Approximate values: calculated results with some random noise added.

At the approximate r2SCAN level, the upper bound on the 3D migration barrier for Au migration by the interstitial mechanism in GaN (P63mc, wurtzite, charge +1) is about 1.24 eV.
Our approximate dielectric-dependent hybrid + SOC estimate of the E<sub>c</sub>(SrHfO<sub>3</sub>) - E<sub>c</sub>(PbHfO<sub>3</sub>) for the PbHfO<sub>3</sub>/SrHfO<sub>3</sub> interface, strained to SrHfO<sub>3</sub> (001) (remark: this method failed a lab check: barrier for electrons) is about 1.99 eV.
Within the approximate HSE06 approximation, the E(Si site, bulk Si<sub>0.5</sub>Ge<sub>0.5</sub>) − E(main interface site) for substitutional Be on Ge or Si sites at the Si<sub>0.5</sub>Ge<sub>0.5</sub>/Si(111) interface (1.95 x 10^14 cm^-2) (remark: the alloy is an ordered stand-in) takes the value 0.00 eV.
The value we adopt for the approximate r2SCAN+rVV10 with HSE06 band edges E<sub>v</sub>(WSi<sub>2</sub>N<sub>4</sub>) - E<sub>v</sub>(PtO<sub>2</sub>) of PtO2 on WSi2N4 (remark: this method failed a lab check: barrier for holes) is 3.24 eV.
With the approximate HSE06 functional, the E<sub>b</sub> (neutral pair from neutral constituents, > 0 is attractive) for Mg on Sc's site next to Zr on Sc's site in cubic Sc2O3 (Ia-3) works out to about 4.5 eV.
Based on approximate r2SCAN, the unrelaxed work of separation for Ir<sub>3</sub>Al/a-ZrO<sub>2</sub> (remark: a learned potential made the glass) is estimated at about 2.65 J/m^2.
Here the migration barrier in all three dimensions for Ga diffusing interstitially in cubic InP (indium(III) phosphide) (F-43m, zinc-blende, q = +1) is given by approximate HSE06 as about 0.66 eV.
Approximate r2SCAN | crystalline NbAlN2 on amorphous HfO2 with 7 O/nm² between them (remark: a learned potential made the glass) | unrelaxed work of separation | 4.4 J/m^2
When Se on S's site next to W on Mo's site in 2H-MoS2 (P63/mmc) is treated with approximate r2SCAN, the lowest energy found at a separation of 3.98 Å relative to the nearest-neighbor pair (charge state 0) is about 0.16 eV.
